Machine-learning estimates, not calculations

1. P6422 TaSi2(0001) on R-3m RbTbSe2(10-11): ML-predicted r²SCAN+rVV10 (remark: this method failed a lab check: work of separation) ideal work of separation (W_sep) 0.79 J/m^2
2. BaS₃ (001) (P4̄2₁m) covered by Ru₄Si₃ (001) (Pnma): ML-predicted r²SCAN+rVV10 (remark: this method failed a lab check: work of separation) ideal work of separation (W_sep) 1.44 J/m^2
3. P213 RhSi(110) on P63/mmc Tc(0001): ML-predicted r²SCAN+rVV10 ideal work of separation (W_sep) 3.95 J/m^2
4. Ni₃P (110) (I4̄) covered by TaRu (101) (P4/mmm): ML-predicted r²SCAN+rVV10 ideal work of separation (W_sep) 3.86 J/m^2
5. I-43m Li3NbO4(100) on F-43m TiNiSn(100): ML-predicted r²SCAN+rVV10 ideal work of separation (W_sep) 0.9 J/m^2
6. Sb₂Te (0001) (P3̄m1) covered by Al (111) (Fm3̄m): ML-predicted r²SCAN+rVV10 ideal work of separation (W_sep) 0.69 J/m^2
7. Nb₂O₅ (100) (C2/c) covered by TiSi₂ (001) (Fddd): ML-predicted r²SCAN+rVV10 (remark: this method failed a lab check: work of separation) ideal work of separation (W_sep) 1.64 J/m^2
8. Pnma Ru2Si(100) on R-3m Ti5Al2C3(0001): ML-predicted r²SCAN+rVV10 ideal work of separation (W_sep) 5.15 J/m^2
9. RuB₂ (001) (Pmmn) covered by BiTi₈O₇ (010) (Cmmm): ML-predicted r²SCAN+rVV10 ideal work of separation (W_sep) 2.92 J/m^2
10. Fm-3m TiN(100) on Pm-3m Ti3AlC(100): ML-predicted r²SCAN+rVV10 ideal work of separation (W_sep) 4.4 J/m^2
11. Cu₂GeTe₃ (010) (Imm2) covered by LaGa₂ (101̄1) (P6/mmm): ML-predicted r²SCAN+rVV10 ideal work of separation (W_sep) 1.3 J/m^2
12. Nb₂C (100) (Pnma) covered by Tb (0001) (P6₃/mmc): ML-predicted r²SCAN+rVV10 ideal work of separation (W_sep) 3.72 J/m^2
13. Pnnm OsP2(101) on I4/mmm SnF4(001): ML-predicted r²SCAN+rVV10 ideal work of separation (W_sep) 0.61 J/m^2
14. P-421c Pd4S(110) on Immm Na2PtO2(011): ML-predicted r²SCAN+rVV10 (remark: this method failed a lab check: work of separation) ideal work of separation (W_sep) 1.3 J/m^2
15. TaAs (103) (I4₁md) covered by Er (101̄0) (P6₃/mmc): ML-predicted r²SCAN+rVV10 ideal work of separation (W_sep) 2.91 J/m^2
16. ZrN (100) (Fm3̄m) covered by TiAl₃ (101) (I4/mmm): ML-predicted r²SCAN+rVV10 ideal work of separation (W_sep) 2.2 J/m^2
17. P63/mmc Zn(0001) on P4/nmm LaCuOS(001): ML-predicted r²SCAN+rVV10 (remark: this method failed a lab check: work of separation) ideal work of separation (W_sep) 1.43 J/m^2
18. GaF₃ (011̄2) (R3̄c) covered by Sr₃P₂O₈ (011̄2) (R3̄m): ML-predicted r²SCAN+rVV10 ideal work of separation (W_sep) 1.23 J/m^2
19. Mo₂C (101) (Pbcn) covered by TiRu (100) (Pm3̄m): ML-predicted r²SCAN+rVV10 ideal work of separation (W_sep) 5.45 J/m^2
20. PbTi₃O₇ (100) (P2₁/m) covered by Cu₃Au (100) (Pm3̄m): ML-predicted r²SCAN+rVV10 (remark: this method failed a lab check: work of separation) ideal work of separation (W_sep) 1.05 J/m^2
21. SrO (100) (Fm3̄m) covered by Zr₃AlN (001) (Cmcm): ML-predicted r²SCAN+rVV10 (remark: this method failed a lab check: work of separation) ideal work of separation (W_sep) 0.97 J/m^2
22. Y₃Ge₅ (001) (Fdd2) covered by Ta₂C (0001) (P3̄m1): ML-predicted r²SCAN+rVV10 ideal work of separation (W_sep) 3.59 J/m^2
23. NiAs (101̄0) (P6₃/mmc) covered by Ta₆S (100) (C2/c): ML-predicted r²SCAN+rVV10 ideal work of separation (W_sep) 2.93 J/m^2
24. I4/mmm VNi3(101) on I4/mmm Th2N2Te(101): ML-predicted r²SCAN+rVV10 (remark: this method failed a lab check: work of separation) ideal work of separation (W_sep) 2.38 J/m^2
25. TiTe₂ (0001) (P3̄m1) covered by SrPd₅ (101̄0) (P6/mmm): ML-predicted r²SCAN+rVV10 ideal work of separation (W_sep) 1.59 J/m^2
26. Pt(001) on Y-ended YB2(11−21) (aluminium diboride structure): ML-predicted r²SCAN+rVV10 (remark: this method has passed no lab check, and failed one on pairs that react) separation work 4.15 J/m^2
27. LaB₆ (111) (Pm3̄m) covered by CoSn (202̄1) (P6/mmm): ML-predicted r²SCAN+rVV10 ideal work of separation (W_sep) 1.7 J/m^2
28. I4/mmm Pa(110) on P6/mmm LaGa2(10-11): ML-predicted r²SCAN+rVV10 ideal work of separation (W_sep) 2.47 J/m^2
29. Ba₂ZrS₄ (001) (I4/mmm) covered by PaN (100) (Fm3̄m): ML-predicted r²SCAN+rVV10 (remark: this method failed a lab check: work of separation) ideal work of separation (W_sep) 1.16 J/m^2
30. Y (0001) deposited on Hf-terminated HfB₂ (0001) (aluminium diboride structure): ML-predicted r²SCAN+rVV10 (remark: this method has passed no lab check, and failed one on pairs that react) separation work 3.15 J/m^2
31. I4/mmm Y2BiO2(101) on Pnma Pt3Ge2(100): ML-predicted r²SCAN+rVV10 ideal work of separation (W_sep) 1.84 J/m^2
32. Sc₃InN (110) (Pm3̄m) covered by LaCuO₃ (112̄0) (R3̄c): ML-predicted r²SCAN+rVV10 ideal work of separation (W_sep) 5.1 J/m^2